A fitted model's guesses for real and hypothetical materials.

| formula | space group | case | theory | remark | result |
|---|---|---|---|---|---|
| Sc8C3Se2 | Pnma | (100) surface | ML-r²SCAN | - | surface energy γ 1.1 J/m² |
| La2SiO5(−101) (X1 oxyorthosilicate type)/Au(111) interface | - | - | ML-r2SCAN+rVV10 | this method failed a lab check | work of separation (WoS) 0.7 J/m² |
| Li5BiS4 | Immm, #71 | substitutional calcium impurity at the lithium site, growth conditions most conducive to defect formation | ML-r2SCAN+rVV10 with HSE06 band edges | further charges may be stable | defect formation energy with E_F halfway between the VBM and CBM 0.6 eV |
| amorphous Si47Sr31La22 oxide | - | - | ML-r²SCAN | a learned potential made the glass | estimated E_g including tail states 4.4 eV |
| CaMgC3 | P21/m, #11 | - | an ML model of a calculation of effective masses (r2SCAN on HSE06's structure, without spin-orbit coupling) | - | average hole effective mass 0.7 m0 |
| amorphous Al70Sn18Ca12 oxide | - | - | ML-r2SCAN with HSE06's shift | a learned potential made the glass; this method failed a lab check | estimated E_g (Tauc) 4.1 eV |
| La4Y2As3Pd9Rh4 | R3m, #160 | (0001) surface | ML-r²SCAN | - | E_vac − E_F 2.9 eV |
| Zr2Ir2GaBi | I-42d, #122 | substitutional scandium impurity at the bismuth site | ML-r2SCAN with HSE06 band edges | further charges may be stable | transition level ε(0/1-) measured from the VBM 0.1 eV |
| Li5PaO5 | C2/m, #12 | - | ML-r2SCAN+U and HSE06 | - | static dielectric constant ε_0 13 |
| C11H21NO7 | P21, #4 | - | ML-r2SCAN+rVV10 | - | hole effective mass 12 m0 |
| Mg4GaSn | P4/mmm | (103) surface | ML-r²SCAN | - | E_vac − E_F 3.8 eV |
| Cs2Be2Ge2Te9 | R3c, #161 | - | ML-HSE | - | estimated bandgap 1.4 eV |